| Compound | Space group | Functional | Direct absorption edge (α = 1 μm⁻¹) [eV] |
|---|---|---|---|
| orthorhombic K₂ReO₂F₄ | Cmc2₁, No. 36 | ML-r2SCAN shifted to the HSE06 gap | 2.86 |
| orthorhombic Ti₂GaNpO₈ | Cmmm, No. 65 | ML-r2SCAN+U shifted to the HSE06 gap | 2.97 |
| monoclinic Ga₃S₄ | Cc, No. 9 | ML-r2SCAN+rVV10 shifted to the HSE06 gap | 3.03 |
| monoclinic TaS₃ (tantalum trisulfide) | P2₁/c, No. 14 | ML-r2SCAN+rVV10 shifted to the HSE06 gap | 1.12 |
| monoclinic RbFe(AsO₄)₂ | C2/m, No. 12 | ML-r2SCAN+U shifted to the HSE06 gap | 2.70 |
| triclinic ordered K₀.₅Na₀.₅GaH₃ | P1̄, No. 2 | ML-r2SCAN+rVV10 shifted to the HSE06 gap | 4.48 |
| orthorhombic CsLiCoO₃ | Cmcm, No. 63 | ML-r2SCAN+U shifted to the HSE06 gap | 2.47 |
| monoclinic Ca₂La₂O₅ | C2/m, No. 12 | ML-r2SCAN shifted to the HSE06 gap + spin-orbit coupling | 4.92 |
| KUSbO6 | Imma | ML-r2SCAN shifted to the HSE06 gap | 4.02 |
| trigonal Rb₃FeNiO₄ | P3̄1c, No. 163 | ML-r2SCAN+U shifted to the HSE06 gap | 3.76 |
| monoclinic ordered Mg₀.₅Hg₀.₅SiP₂ | Cm, No. 8 | ML-r2SCAN shifted to the HSE06 gap | 2.21 |
| monoclinic KCdAuS₂ | P2/c, No. 13 | ML-r2SCAN+rVV10 shifted to the HSE06 gap | 3.49 |
| monoclinic Ga₄(P₂Se₆)₃ | C2, No. 5 | ML-r2SCAN+rVV10 shifted to the HSE06 gap | 2.23 |
| triclinic AgTiMoO₆ | P1, No. 1 | ML-r2SCAN shifted to the HSE06 gap | 1.64 |
| monoclinic ordered Ba₂Sn₀.₈₇₅Ge₀.₁₂₅O₄ | C2/m, No. 12 | ML-r2SCAN shifted to the HSE06 gap | 4.48 |
| CsNa2CdCl5 | Immm | ML-r2SCAN+rVV10 shifted to the HSE06 gap | 5.34 |
| triclinic C₁₄H₁₈Cl₂N₆O₆ | P1̄, No. 2 | ML-r2SCAN+rVV10 shifted to the HSE06 gap | 4.23 |
| triclinic CaCrThN₄ | P1̄, No. 2 | ML-r2SCAN shifted to the HSE06 gap | 2.72 |
| hexagonal MnMoN₂ | P6₃/mmc, No. 194 | ML-r2SCAN shifted to the HSE06 gap | 1.73 |
| hexagonal Ba₂PdMoO₆ | P6₃/mmc, No. 194 | ML-r2SCAN+U shifted to the HSE06 gap | 2.80 |
| monoclinic BaZrSi₂O₇ | C2, No. 5 | ML-r2SCAN shifted to the HSE06 gap | 6.47 |
| monoclinic RbCaMgCl₅ | C2/c, No. 15 | ML-r2SCAN+rVV10 shifted to the HSE06 gap | 6.70 |
| rhombohedral K₂V₂PHO₇ | R3m, No. 160 | ML-r2SCAN+U shifted to the HSE06 gap | 3.65 |
| orthorhombic Tl₂LiAs | Cmcm, No. 63 | ML-r2SCAN+rVV10 shifted to the HSE06 gap | 0.77 |
| orthorhombic RbYMgTe₃ | Cmcm, No. 63 | ML-r2SCAN+rVV10 shifted to the HSE06 gap | 2.62 |
| rhombohedral PbMn₂I₆ | R3̄m, No. 166 | ML-r2SCAN+rVV10 shifted to the HSE06 gap | 3.60 |
| triclinic C₁₀H₉BrN₄OP | P1̄, No. 2 | ML-r2SCAN+rVV10 shifted to the HSE06 gap | 3.67 |
| tetragonal Ba₈BiSb₃O₁₇ | I4̄2d, No. 122 | ML-r2SCAN shifted to the HSE06 gap | 4.19 |
| orthorhombic Ca₇RhN₆ | Ibam, No. 72 | ML-r2SCAN shifted to the HSE06 gap | 1.34 |
| V9Se7O32 | P-1 | ML-r2SCAN+U shifted to the HSE06 gap | 2.12 |
| FrCuCl3 | C2/m | ML-r2SCAN+rVV10 shifted to the HSE06 gap | 2.54 |
| monoclinic Rb₃SrCu₇S₆ | C2/m, No. 12 | ML-r2SCAN shifted to the HSE06 gap | 1.52 |